According to ML-r2SCAN+rVV10 with HSE06 band edges, the TaN(110)/Bi2Se3 monolayer junction (remark: this method failed a lab check) has an electron barrier of -0.5 eV.
According to ML-HSE06, C16H19NO3S (space group P-1) has an estimated band gap of 4.3 eV.
At the ML-HSE06 level, CsGd(NH2)4 (space group Cc) shows an electronic permittivity of 2.8.
At the ML-r2SCAN with hybrid band edges level, a 4H-SiC channel with a Ba0.2Be0.8O dielectric (remark: a learned potential made the glass; this method failed a lab check) shows an electron barrier of 1.2 eV.
According to ML-r2SCAN+U, the (110) surface of MnTl2O4 (space group Fd-3m) has a surface energy of 0.9 J/m².
According to ML-r²SCAN, Hf4C2N (space group Pmn21) has a bulk modulus of 211 GPa.
At the ML-r²SCAN level, PdRu4Pt3Se3S9 (space group R-3) shows a formation energy of -0.5 eV per atom.
At the ML-r²SCAN level, RuRh5Zr2 (space group I4/mmm) shows a formation energy of -0.6 eV per atom.
According to an ML model of a dielectric-dependent hybrid + SOC, the junction between PbTiO3 and Ba0.5Pb0.5Zr0.5Ge0.5O3, (001) orientation, at the in-plane lattice constant of CaZr0.5Ge0.5O3 (remark: this method failed a lab check) has an electron barrier from the first layer into the second of 1.4 eV.
At the ML-r2SCAN+rVV10 level, a-Ga31Ge24As21Te24 (remark: a learned potential made the glass) shows a density of 5.3 g/cm³.
At the ML-r2SCAN+U and HSE06 level, MgCo2F6 (space group P42/mnm) shows a static dielectric constant of 5.5.
According to ML-HSE06, Mg3W2SeO12 (space group P2/c) has an estimated band gap of 4.1 eV.
According to an ML model of a learned potential, amorphous 28Al2O3·48.5SiO2·23.5Y2O3 has a density of 3.5 g/cm³.
At the ML-HSE06 level, Ca4AlPb3Si4O19Cl (space group P-1) shows an estimated band gap of 3.3 eV.
At the ML-r2SCAN+rVV10 with HSE06 band edges level, a film of Ru(0001) on Ba2PCl(0001) (remark: this method failed a lab check) shows an electron barrier of 1.2 eV.
According to ML-r²SCAN, a-GeO1.854N0.098 (remark: a learned potential made the glass) has a formation energy of -2.0 eV/atom.